Machine-learning estimates, not calculations

surrogate DFT-HSE06 predicts that C on O's site next to interstitial Cr in bixbyite In2O3 (space group Ia-3) (remark: shallow levels aren't counted) has a transition level (+8/+6) below Ec of 1.89 eV.

ML-DFT-HSE06 gives the copper-chromium pair (Cu(i)–Cr(i)) in monoclinic HfO2 (space group P2_1/c, no. 14) (remark: shallow levels aren't counted) a triple donor level (+3/+2) above Ev of 2.64 eV.

surrogate DFT-HSE06 predicts that the nitrogen-iron pair (NO–FeHf) in ordered Hf0.5Zr0.5O2 (space group Pc, no. 7) (modeled as an ordered alloy) has a complex binding energy for (Fe(Hf)-N(O))⁻³ formed from Fe(Hf)⁻² + N(O)⁻¹ (positive means attraction) of -0.35 eV.

ML-predicted DFT-HSE06 gives the sodium-bismuth pair (Na(i)–Bi(Si)) in 4H-SiC (remark: shallow levels aren't counted) a transition level (+2/0) above Ev of 1.88 eV.

ML-predicted DFT-HSE06 gives B on Al's site next to Mo on Al's site in wurtzite AlN (space group P63mc) a complex binding energy for Fermi level at the conduction band minimum (positive means attraction) of 0.6 eV.

estimated DFT-HSE06 predicts that Be on Zr's site next to interstitial H in monoclinic ZrO2 (space group P21/c) has a complex binding energy for neutral defects (positive means attraction) of 4.63 eV.

ML-estimated DFT-HSE06 gives P on O's site next to Sr on Al's site in alpha-Al2O3 (space group R-3c) a complex binding energy for (P(O)-Sr(Al))⁻¹ formed from P(O)⁰ + Sr(Al)⁻¹ (positive means attraction) of 0.38 eV.

ML-predicted DFT-HSE06 predicts that the oxygen-barium pair (OTi–BaTi) in rutile (TiO2) has a complex binding energy for (Ba(Ti)-O(Ti))⁻³ formed from Ba(Ti)⁻² + O(Ti)⁻¹ (positive means attraction) of 0.99 eV.

surrogate DFT-HSE06 gives C on Si's site next to Cu on Si's site in alpha-quartz SiO2 (space group P3221) a complex binding energy for (C(Si)-Cu(Si))⁺¹ formed from C(Si)⁺¹ + Cu(Si)⁰ (positive means attraction) of 1.38 eV.

surrogate DFT-HSE06 predicts that Ba on Si's site next to Hf on Si's site in β-Si3N4 (space group P63/m) has a complex binding energy for Fermi level at the conduction band minimum (positive means attraction) of -1.32 eV.

estimated DFT-HSE06 gives the silicon-fluorine pair (SiCd–FTe) in sphalerite-type CdTe (remark: shallow levels aren't counted) a transition level (+1/-1) below Ec of 0.06 eV.

ML-estimated DFT-HSE06 gives the zirconium-chlorine pair (ZrGa–ClN) in wurtzite GaN a complex binding energy for neutral defects (positive means attraction) of 0.24 eV.